## Sn2Pt2Al (Fm-3m), (111) surface
an ML model of the study of adsorption in HSE06+D4 (starting from r2SCAN+rVV10's structures) results
energy of adsorption of CO from the D4-corrected HSE06 hybrid functional: -0.69 eV

## YGe2 (I41/amd), (105) surface
ML-r2SCAN meta-GGA results
r2SCAN E_ad(OOH): 2.14 eV

## Y3Rh4Zn (P4/mmm), (100) surface
ML-r2SCAN meta-GGA results
r²SCAN adsorption energy of O: -1.93 eV

## TiBeGe (P63/mmc, no. 194), (10-10) face
ML-r2SCAN meta-GGA results
r²SCAN adsorption energy of H: -0.89 eV

## LiCo6Al3 (P21/m, no. 11), (10-2) face
ML-RPBE results
E_ad of N using RPBE: -0.73 eV

## ZrCu2P2 (P-3m1, no. 164), (10-10) face
ML-RPBE results
E_ad of H using RPBE: 0.15 eV

## LaThSi2 (C2/c, no. 15), (110) face
ML-RPBE results
E_ad of H using RPBE: -0.50 eV

## NbMnGa2 (P4/mmm, no. 123), (212) face
an ML model of the study of adsorption in HSE06 (starting from r2SCAN's structures) results
E_ads(O) from HSE06: -0.97 eV

## In3BeN (Pm-3m, no. 221), (100) face
ML-RPBE results
OOH adsorption energy (RPBE): 3.31 eV

## NaGeNbO5 (Cc, no. 9), (10-1) face
an ML model of the study of adsorption in HSE06+D4 (starting from r2SCAN's structures) results
hydrogen adsorption energy E_ads at the HSE06-D4 level: -0.35 eV

## ordered Hg0.2Zn0.8 (R-3m, no. 166), (0001) face
an ML model of the study of adsorption in HSE06 (starting from r2SCAN's structures) results
ΔE_ads(CO) at the HSE06 level: -0.01 eV

## Sc4IrF15 (R-3c), (11-20) surface
ML-RPBE results
E_ad of H using RPBE: -0.28 eV

## Sc4IrB2 (P-1, no. 2), (001) face
ML-RPBE results
E_ad of N using RPBE: -2.38 eV

## SiIr2O6 (I4/m, no. 87), (100) face
ML-RPBE results
E_ad of O using RPBE: 1.87 eV

## HoIrZn (Pnma, no. 62), (101) face
ML-RPBE results
E_ad of C using RPBE: 2.53 eV

## Ba3Au2Sb2 (C2/m, no. 12), (113) face
ML-RPBE results
CO adsorption energy (RPBE): -0.43 eV